Provenance: each value below was estimated by a machine-learned model emulating the named method, and none was calculated or measured. Some random noise has been added.

Turning to Sn on a host lattice site adjacent to a single P atom replacing C in C, the estimated HSE06 neutral-pair binding energy (positive when the pair is more stable than its separate neutral parts) amounts to -1.8 eV.
Question: For a single Cu interstitial in the first coordination shell of a single Fe interstitial in bixbyite Y2O3, what is the pair binding energy (neutral charge states, negative if unbound) in estimated HSE06? Answer: 0.4 eV.
For reference, the estimated HSE06 binding energy (energy released when two neutral defects form a neutral pair) for the 1NN complex of interstitial S with a single Ti interstitial in zinc-blende GaAs is about 1.02 eV.
Estimated HSE06 predicts the binding energy (drop in energy from two distant neutral defects to one neutral pair) for HfSiO4 (I41/amd) containing B at a site normally held by Hf and Fe on the Si sublattice as nearest neighbours to be about 1.48 eV.
The short answer is that the estimated HSE06 defect-defect binding energy for the Hf-on-Al substitution paired with the Ni-on-Al substitution at nearest-neighbour distance in Al2O3 (C2/m) (remark: all defects neutral) is about 0.9 eV.
For substitutional Cu on the W site next to Sb substituting for W in monolayer WS2 (remark: all defects neutral), the binding energy at the estimated HSE06 level of theory is about 1.19 eV.
The estimated HSE06 value of the binding energy (cost of moving the two defects far apart, all species neutral) for Nb at an interstitial site and interstitial W in adjacent positions in the fluorite CeO2 lattice is 0.23 eV.
